Machine-learning estimates, not calculations

3C-SiC, +3 state of interstitially diffusing Y; estimated HSE06; hopping barrier for long-range diffusion: 2.92 eV
wurtzite BeO [P63mc], C_O-V_Be complex; estimated HSE06; binding energy (positive if they attract) (C_O(+2) + v_Be(0) → C_O–v_Be(+2)): 6.14 eV
InGaZnO4 [P2/m], substitutional N on the O site and Zr at a site normally held by Ga on neighbouring sites, an ordered alloy; ML-HSE06; pair binding energy at total charge +6: -1.83 eV
alpha-Al2O3 [R-3c], indium at an aluminum site paired with a Zr_Al substitution; ML-HSE06; energy lowering upon pairing, In_Al(0) + Zr_Al(0) → In_Al–Zr_Al(0): 0.21 eV